Surrogate-model predictions for materials that may not exist:

## Ta3VCo [C2/m]
ML-r²SCAN results
400–700 nm absorption cross section per volume of a sphere in water in the small-particle limit: 11.4 μm²/μm³

## monoclinic Ir1 Sb1 Te4 [No. 7]
ML-r²SCAN results
400–700 nm absorption cross section per volume of a sphere in water in the small-particle limit: 10.6 μm²/μm³

## Y6In3Cu7Pd3Pt [Immm]
ML-r²SCAN results
400–700 nm absorption cross section per volume of a sphere in water in the small-particle limit: 21.2 μm²/μm³

## tetragonal Ni2 Pt9 Te1 [No. 123]
ML-r²SCAN results
400–700 nm absorption cross section per volume of a sphere in water in the small-particle limit: 11.8 μm²/μm³

## hexagonal As1 Ga2 In1 Ti4 [No. 191]
ML-r²SCAN results
400–700 nm absorption cross section per volume of a sphere in water in the small-particle limit: 14.4 μm²/μm³

## tetragonal Al11 Cu4 Zn1 [No. 99]
ML-r²SCAN results
400–700 nm absorption cross section per volume of a sphere in water in the small-particle limit: 6.00 μm²/μm³

## tetragonal Al9 Ni2 Sc1 [No. 141]
ML-r²SCAN results
400–700 nm absorption cross section per volume of a sphere in water in the small-particle limit: 10.8 μm²/μm³

## Zr5Ti2AuN5O [P4bm]
ML-r²SCAN results
400–700 nm absorption cross section per volume of a sphere in water in the small-particle limit: 22.5 μm²/μm³